Estimated by a model fitted to DFT

hexagonal Cd(10-10) on hexagonal WN(0001)
functional: estimated r2SCAN+rVV10
ideal work of separation: 3.1 J m-2

NaCl-type ThP(100) on antifluorite K2Te(111)
functional: estimated r2SCAN+rVV10
remark: this method failed a lab check: work of separation
ideal work of separation: 0.29 J m-2

P63/mcm Mn5Ge3(10-10) on Pnma Sr3SiO(100)
functional: estimated r2SCAN+rVV10
remark: this method failed a lab check: work of separation
ideal work of separation: 1.31 J m-2

Cmcm HfSi2(021) on Fm-3m Pt(111)
functional: estimated r2SCAN+rVV10
ideal work of separation: 4.56 J m-2

M'-type GdTaO4(001) on monoclinic BiO2(100)
functional: estimated r2SCAN+rVV10
ideal work of separation: 0.77 J m-2

Fm-3m La(111) on Pm-3m PrCd(111)
functional: estimated r2SCAN+rVV10
ideal work of separation: 1.76 J m-2

TiSi2(001) [Fddd] on rhombohedral KNdS2(0001)
functional: estimated r2SCAN+rVV10
remark: this method failed a lab check: work of separation
ideal work of separation: 0.32 J m-2

orthorhombic TiGe2(010) on hexagonal Sr(0001)
functional: estimated r2SCAN+rVV10
ideal work of separation: 1.74 J m-2

orthorhombic Ag2GeS3(100) on cubic ZnSe(110)
functional: estimated r2SCAN+rVV10
ideal work of separation: 0.29 J m-2

cubic LaRh2(100) on 3C-Ag(111)
functional: estimated r2SCAN+rVV10
ideal work of separation: 2.32 J m-2

I4/mcm V5Si3(100) on I4/mmm Na2HgO2(001)
functional: estimated r2SCAN+rVV10
remark: this method failed a lab check: work of separation
ideal work of separation: 3.73 J m-2

cubic CoSi2(111) on trigonal SiTe2(0001)
functional: estimated r2SCAN+rVV10
ideal work of separation: 1.19 J m-2

cubic AlP(100) on tetragonal Ga2AsP(100) [zincblende (110)]
functional: estimated r2SCAN+rVV10
ideal work of separation: 1.35 J m-2

P4/mmm NbIr(100) on P42/mnm TaO2(110)
functional: estimated r2SCAN+rVV10
ideal work of separation: 2.51 J m-2

tetragonal WB(112) on hexagonal WS2(0001)
functional: estimated r2SCAN+rVV10
remark: this method failed a lab check: work of separation
ideal work of separation: 0.53 J m-2

body-centered cubic Li(110) on monoclinic NdSe2(100)
functional: estimated r2SCAN+rVV10
remark: this method failed a lab check: work of separation
ideal work of separation: 1.34 J m-2

hexagonal Cd(0001) on 3C-Ag(100)
functional: estimated r2SCAN+rVV10
ideal work of separation: 1.62 J m-2

cubic ZrIr3(100) on tetragonal TmOI(001)
functional: estimated r2SCAN+rVV10
remark: this method failed a lab check: work of separation
ideal work of separation: 1.17 J m-2

bct In(001) on cubic VH2(111)
functional: estimated r2SCAN+rVV10
ideal work of separation: 1.18 J m-2

tetragonal Nb3Si2(110) on cubic Si(111)
functional: estimated r2SCAN+rVV10
remark: this method failed a lab check: work of separation
ideal work of separation: 3.4 J m-2

cubic ZrIr3(111) on tetragonal TaTe4(100)
functional: estimated r2SCAN+rVV10
ideal work of separation: 1.92 J m-2

P42/mnm CrO2(101) on Cmcm InVO4(010)
functional: estimated r2SCAN+rVV10
remark: this method failed a lab check: work of separation
ideal work of separation: 1.35 J m-2

P-62m Pd2Si(10-10) on P-3m1 MgCl2(0001)
functional: estimated r2SCAN+rVV10
remark: this method failed a lab check: work of separation
ideal work of separation: 0.36 J m-2

hexagonal GaN(10-10) on monoclinic ZnV2O6(001)
functional: estimated r2SCAN+rVV10
ideal work of separation: 1.18 J m-2

AgMg(110)/Ga2O3(0001) (corundum structure)
functional: estimated r2SCAN+rVV10
remark: this method failed a lab check: a work of adhesion's change between two substrates
ideal work of separation: 2.21 J m-2

Pm-3m YPt3(100) on P4/nmm TaMoN(001)
functional: estimated r2SCAN+rVV10
ideal work of separation: 2.69 J m-2

antifluorite Ir2P(111) on orthorhombic AgCuS(001)
functional: estimated r2SCAN+rVV10
remark: this method failed a lab check: work of separation
ideal work of separation: 2.38 J m-2

orthorhombic perovskite BaPbO3(100) on rhombohedral ScBO3(10-11)
functional: estimated r2SCAN+rVV10
ideal work of separation: 1.15 J m-2

rutile-type IrO2(110) on cubic NdSe(100)
functional: estimated r2SCAN+rVV10
ideal work of separation: 3.1 J m-2

F-43m CdTe(110) on P-43m Cu3TaSe4(110)
functional: estimated r2SCAN+rVV10
ideal work of separation: 0.53 J m-2

P63/mmc V2AlC(0001) on P63/mcm Nb5N6(10-12)
functional: estimated r2SCAN+rVV10
ideal work of separation: 3.75 J m-2

rutile-type IrO2(110) on cubic ScSb(100)
functional: estimated r2SCAN+rVV10
ideal work of separation: 3.2 J m-2